Surrogate-model predictions

Task: estimate the ML-estimated HSE result for a pair made of hafnium-site iron and hafnium-site lanthanum in baddeleyite-type HfO2.
Answer: binding energy Eb (EF = Ev + Eg/2, positive means attraction) 0.09 eV